Machine-learning estimates, not calculations

| formula | space group | case | functional | result |
|---|---|---|---|---|
| theta-Al2O3 | - | F–Zn defect pair (F_O–Zn_Al) | ML-predicted HSE06 | pairing energy for (F_O-Zn_Al)[0] formed from F_O[+] + Zn_Al[-] (energy released on pairing) 1.07 eV |
| Si | - | Pd–Sc defect pair (Pd_Si–Sc_Si) | surrogate HSE06 | pairing energy for neutral defects (energy released on pairing) 1.33 eV |
| low quartz (O2Si) | - | Lu–Sn defect pair (Lu_Si–Sn_Si) | surrogate HSE06 | pairing energy for (Lu_Si-Sn_Si)[0] formed from Lu_Si[0] + Sn_Si[0] (energy released on pairing) 0.21 eV |
| 4H-SiC | P63mc | As on Si's site next to Te on C's site | estimated HSE06 | pairing energy for (As_Si-Te_C)[0] formed from As_Si[+] + Te_C[0] + e⁻ (energy released on pairing) 0.55 eV |
| baddeleyite-type HfO2 | - | Al–Lu defect pair (Al_Hf–Lu_Hf) | surrogate HSE06 | pairing energy for (Al_Hf-Lu_Hf)[0] formed from Al_Hf[0] + Lu_Hf[0] (energy released on pairing) 1.52 eV |
| monoclinic Ga2O3 | - | Mg–Y defect pair (Mg_Ga–Y_Ga) | ML-HSE06 | pairing energy for neutral defects (energy released on pairing) 0.1 eV |
| zinc-blende GaAs | F-43m | Sb on Ga's site next to Si on As's site | ML-HSE06 | pairing energy for Fermi level at the valence band maximum (energy released on pairing) 0.92 eV |
| cubic O3Y2 | Ia-3, #206 | Hf–Ta defect pair (Hf_Y–Ta_Y) | estimated HSE06 | pairing energy for (Hf_Y-Ta_Y)[0] formed from Hf_Y[0] + Ta_Y[0] (energy released on pairing) 0.35 eV |
| AlN | - | Cd–Se defect pair (Cd_Al–Se_N) | estimated HSE06 | pairing energy for neutral defects (energy released on pairing) 5.2 eV |
| bixbyite In2O3 | - | As–Zn defect pair (As_O–Zn_In) | estimated HSE06 | pairing energy for (As_O-Zn_In)[0] formed from As_O[+] + Zn_In[-] (energy released on pairing) 1.4 eV |
| monoclinic GaInO4Zn | P2/m, #10 | vacancy–O defect pair (V_In–O_i), long-range-ordered alloy | ML-predicted HSE06 | pairing energy for (V_In-O_i)[-] formed from V_In[-] + O_i[0] (energy released on pairing) 2.13 eV |
| MgO | Fm-3m | Sn on Mg's site next to interstitial C | ML-predicted HSE06 | pairing energy for (Sn_Mg-C_i)[2+] formed from Sn_Mg[2+] + C_i[0] (energy released on pairing) 0.51 eV |
| GaN | - | In–Sr defect pair (In_Ga–Sr_Ga) | surrogate HSE06 | pairing energy for neutral defects (energy released on pairing) -0.02 eV |
| InP | - | Cl–K defect pair (Cl_P–K_In) | ML-estimated HSE06 | pairing energy for neutral defects (energy released on pairing) 3.37 eV |
| rutile GeO2 | P4_2/mnm, #136 | As–Ta defect pair (As_Ge–Ta_Ge) | ML-predicted HSE06 | pairing energy for (As_Ge-Ta_Ge)[2+] formed from As_Ge[+] + Ta_Ge[+] (energy released on pairing) -0.24 eV |
| monoclinic ZrO2 | P21/c | Cd on Zr's site next to interstitial F | surrogate HSE06 | pairing energy for (Cd_Zr-F_i)[3-] formed from Cd_Zr[2-] + F_i[-] (energy released on pairing) -0.06 eV |